Estimates, from a fitted model

# ML-estimated melting point [K]; ML-estimated heat conductivity [W/(m K)]; ML-estimated characteristic Debye temperature [kelvin]; ML-estimated volume per atom [Å³/atom]
yttrium iron carbide (YFeC2) = 1947 8.6 521 12.2
Ta2Ge = 2531 13.6 345 16.7
cesium cerium bromide (Cs3CeBr6) = 984 0.53 118 44
Ag8 Mo1 N2 O4 (No. 62) = 986 0.78 186 15.0
VAg3 intermetallic = 1241 29.3 240 16.5
Tb2SiF2 = 1826 2.76 342 18.4
La2Tl intermetallic = 1404 3.69 161 33
Cl9 Mg2 P1 = 440 1.33 203 26
FeMoP4 = 1597 12.8 675 13.7
As5 La1 O14 = 1155 2.86 374 13.5
YbRu2 intermetallic = 1776 13.7 225 17.3
Ce3 Cl24 Eu1 K3 Na9 = 860 0.90 218 28
BiAsF8 = 508 0.88 212 14.9
scandium bromide (ScBr3) = 1009 1.70 165 30
ZrHgTe2S = 1210 0.71 161 28
potassium iridium oxide (K4IrO4) = 1056 1.69 250 18.9